Rough figures, taken from calculations and perturbed at random

We ran approximate HSE06 on a complex of B on the Si site and a vacant C site (B_Si–Va_C) in zinc-blende SiC (remark: at or just beyond a band edge in HSE06) and found that its transition level above valence band (+1/0) is 2.02 eV.

We ran approximate HSE06 on a complex of substitutional C and Co at an interstitial site (C_Si–Co_i) in c-Si and found that its transition level above valence band (+1/0) is 0.79 eV.